Surrogate-model predictions

compound, theory, remark, ideal work of separation [J/m^2]
Fm-3m Au(110) on Pm-3m ScPt3(110), ML-estimated r²SCAN+rVV10, -, 3.77
film of calcium(111) on dimolybdenum carbide (101), ML-estimated r²SCAN+rVV10, -, 2.44
film of TmAu(100) on α-W(110), ML-estimated r²SCAN+rVV10, -, 3.51
film of copper gallium diselenide (101) on copper scandium oxide (11-22), ML-estimated r²SCAN+rVV10, -, 1.34
R-3m RbLuSe2(10-14) on R-3c CaCO3(10-11), ML-estimated r²SCAN+rVV10, -, 0.64
Al(001) on LaAlO3(11−20) (rhombohedral perovskite structure), ML-estimated r²SCAN+rVV10, this method failed a lab check: a work of adhesion's change between two substrates, 1.33
film of chromium dioxide (110) on cuprous chromite (01-12), ML-estimated r²SCAN+rVV10, this method failed a lab check: work of separation, 1.31
film of tin(100) on dinickel boride (211), ML-estimated r²SCAN+rVV10, -, 2.48
film of iridium(100) on silicon carbide (100) (F-43m), ML-estimated r²SCAN+rVV10, this method failed a lab check: work of separation, 6.4
Fd-3m YPt2(110) on P4/mmm NbRu(101), ML-estimated r²SCAN+rVV10, -, 3.64
film of SrSn(010) on NbIr3(100), ML-estimated r²SCAN+rVV10, -, 2.66
La(111) on BaO-ended BaTiO3(001) (cubic perovskite structure), ML-estimated r²SCAN+rVV10, this method failed a lab check: a work of adhesion's change between two substrates, 0.99